Estimates for ideal, clean interfaces

film of Bi2Te2S(0001) (R-3m) on BaMg2Sb2(0001) (P-3m1) / ML-r²SCAN+rVV10 / separation work: 0.4 J/m²
film of Cu15Si4(110) (I-43d) on Hf(10-10) (P6_3/mmc) / ML-r²SCAN+rVV10 / separation work: 3.9 J/m²
Zr(0001) coating on ZrO2(100) (polar orthorhombic hafnia type) / ML-r²SCAN+rVV10 (remark: this method failed a lab check: a work of adhesion's change between two substrates) / ideal work of separation (W_sep): 2.7 J/m²
film of Pa(101) (I4/mmm) on Mo2C(101) (Pbcn) / ML-r²SCAN+rVV10 / separation work: 5.1 J/m²